Machine-learning estimates, not calculations

C on N's site next to Zr on Si's site in β-Si3N4 was studied in ML-HSE06 (remark: shallow levels aren't counted), where its ε(-1/-2) above the valence band maximum equals 5.24 eV. S on the C sublattice with Mn substituting for C as its nearest neighbour in 4H-SiC was studied in ML-predicted HSE06 (remark: shallow levels aren't counted), where its +1/0 thermodynamic level (from VBM) equals 2.84 eV. S on O's site next to interstitial Be in rutile TiO2 (P42/mnm) was studied in ML-estimated HSE06 (remark: shallow levels aren't counted), where its +8/+6 level relative to the VBM equals 1.03 eV. A defect pair of the O self-interstitial and a vanadium interstitial defect in C-type yttrium(III) oxide was studied in surrogate HSE06 (remark: shallow levels aren't counted), where its (0/+1) CTL above the VBM equals 3.13 eV.